{"compound": "Hg7Ba6Ge5F34", "space_group": "No. 150", "method": "ML-DFT-r2SCAN", "average electron effective mass [m₀]": 0.74}
{"compound": "K2Rb2HgSb2", "space_group": "R-3m", "method": "ML-r2SCAN+rVV10", "average electron effective mass [m₀]": 0.28}
{"compound": "NiAg2Ca2O2Se2", "space_group": "No. 139", "method": "ML-DFT-r2SCAN", "average electron effective mass [m₀]": 0.42}
{"compound": "C2H7ClN4O4S", "space_group": "No. 2", "method": "ML-r2SCAN+rVV10", "average electron effective mass [m₀]": 6.8}
{"compound": "SiO7N2", "space_group": "No. 69", "method": "ML-r2SCAN+rVV10", "average electron effective mass [m₀]": 5.4}
{"compound": "potassium lithium thorium telluride KLiThTe3", "space_group": "No. 63", "method": "ML-DFT-r2SCAN", "average electron effective mass [m₀]": 0.83}
{"compound": "bismuth indium iridium oxide Bi12In19IrO48", "space_group": "No. 1", "method": "ML-DFT-r2SCAN", "average electron effective mass [m₀]": 1.25}
{"compound": "K2PtBr4", "space_group": "P4/mmm", "method": "ML-r2SCAN+rVV10", "average electron effective mass [m₀]": 0.73}
{"compound": "copper bismuth vanadium sulfide CuBiV4S12", "space_group": "No. 5", "method": "ML-r2SCAN+U", "average electron effective mass [m₀]": 3.8}
{"compound": "C10H8ClN3O4", "space_group": "P-1", "method": "ML-r2SCAN+rVV10", "average electron effective mass [m₀]": 7.5}
{"compound": "lead manganese iodide Pb2MnI6", "space_group": "No. 162", "method": "ML-r2SCAN+U+rVV10", "average electron effective mass [m₀]": 0.61}
{"compound": "CsSnF4", "space_group": "C2/c", "method": "ML-DFT-r2SCAN", "average electron effective mass [m₀]": 1.43}
{"compound": "Lu2SeO2", "space_group": "I4/mmm", "method": "ML-DFT-r2SCAN", "average electron effective mass [m₀]": 1.05}
{"compound": "Ca16TiSn15O48", "space_group": "P-1", "method": "ML-DFT-r2SCAN", "average electron effective mass [m₀]": 0.45}
{"compound": "calcium aluminum fluoride CaAl2F8", "space_group": "No. 12", "method": "ML-DFT-r2SCAN", "average electron effective mass [m₀]": 0.60}
{"compound": "potassium zirconium zinc oxide K4ZrZn2O7", "space_group": "No. 2", "method": "ML-DFT-r2SCAN", "average electron effective mass [m₀]": 1.35}
{"compound": "strontium calcium tungsten nitride Sr2CaWN4", "space_group": "No. 59", "method": "ML-DFT-r2SCAN", "average electron effective mass [m₀]": 0.76}
{"compound": "intermetallic Cs2NaBi", "space_group": "No. 194", "method": "ML-r2SCAN+rVV10", "average electron effective mass [m₀]": 0.140}
{"compound": "calcium lanthanum plutonium nitride Ca3La2PuN6", "space_group": "No. 12", "method": "ML-DFT-r2SCAN", "average electron effective mass [m₀]": 6.1}
{"compound": "Ni2MnO5In", "space_group": "No. 62", "method": "ML-r2SCAN+U", "average electron effective mass [m₀]": 1.48}
{"compound": "lanthanum yttrium rhodium oxide La3Y3RhO12", "space_group": "No. 58", "method": "ML-DFT-r2SCAN", "average electron effective mass [m₀]": 9.9}
{"compound": "Al7SnSeO2F19", "space_group": "P4/n", "method": "ML-DFT-r2SCAN", "average electron effective mass [m₀]": 0.86}
{"compound": "C20H16", "space_group": "No. 2", "method": "ML-r2SCAN+rVV10", "average electron effective mass [m₀]": 2.74}
{"compound": "Cd2(CrO4)2·H2O", "space_group": "P31", "method": "ML-DFT-r2SCAN", "average electron effective mass [m₀]": 7.9}
{"compound": "C12H14CaN8", "space_group": "No. 14", "method": "ML-r2SCAN+rVV10", "average electron effective mass [m₀]": 5.3}
{"compound": "Bi2SiSe5", "space_group": "C2/m", "method": "ML-r2SCAN+rVV10", "average electron effective mass [m₀]": 0.31}
{"compound": "SbMoNS3F6", "space_group": "No. 2", "method": "ML-r2SCAN+rVV10", "average electron effective mass [m₀]": 9.3}
{"compound": "TlRbGeS3", "space_group": "No. 12", "method": "ML-r2SCAN+rVV10", "average electron effective mass [m₀]": 1.12}
{"compound": "iridium fluoride IrF4", "space_group": "No. 43", "method": "ML-DFT-r2SCAN", "average electron effective mass [m₀]": 13.6}
{"compound": "Au2Hg6N3Cl", "space_group": "No. 164", "method": "ML-DFT-r2SCAN", "average electron effective mass [m₀]": 0.32}
{"compound": "gallium iridium selenide GaIrSe3", "space_group": "No. 164", "method": "ML-r2SCAN+rVV10", "average electron effective mass [m₀]": 0.44}
{"compound": "RbFr2As3Cl18", "space_group": "No. 11", "method": "ML-r2SCAN+rVV10", "average electron effective mass [m₀]": 1.45}